# Output of a DFT surrogate

triclinic CaInCoNiTe2O11 [P-1]
functional: ML-hybrid DFT (HSE06)
optical permittivity ε_opt: 4.10

Zr2Pt2GaSb [I-42d], Si on Sb's site
functional: ML-r2SCAN with HSE06 band edges
remark: further charges may be stable
(0/-1) level relative to the valence band maximum: 0.03 eV

monoclinic C12H20N2O2S [P2_1]
functional: ML-r2SCAN+rVV10
formation energy: -0.20 eV per atom

HfSe3O3 [P42/ncm]
functional: ML-r2SCAN+rVV10
effective mass of holes: 0.70 m_0

orthorhombic Ir4As3 [Pnma]
functional: ML-r2SCAN, quasi-harmonic to first order
average linear CTE at 300 K (r2SCAN): 8.0 10⁻⁶/K

SrYSc4Ga2Si2S2 [Cmcm]
functional: ML-DFT (r2SCAN)
compression modulus: 80 GPa

rhombohedral NiPd [R-3m], (0001) surface plane
functional: ML-DFT (r2SCAN)
work function: 4.87 eV

trigonal Mo2W3SeO12 [P-31c], calculated at 300 K
functional: ML-r2SCAN+U
monoisotopic lattice thermal conductivity: 10.4 W/(m K)

rhombohedral La2Pd6GeB [R-3m]
functional: ML-DFT (r2SCAN)
compression modulus: 124 GPa

orthorhombic MgSe2 [Pnnm], (101) surface plane, from the bulk band edges
functional: ML-DFT (r2SCAN)
E_vac − E_VBM: 5.60 eV

hexagonal VRuGe [P-62m], neutral ruthenium vacancy defect, μ_Ru at the Ru-rich limit
functional: ML-DFT (r2SCAN)
ΔEf: 1.39 eV

orthorhombic ordered ZnSe0.25S0.75 [Pmn2_1], (210) surface plane
functional: ML-r2SCAN+rVV10
specific surface energy: 0.59 J m-2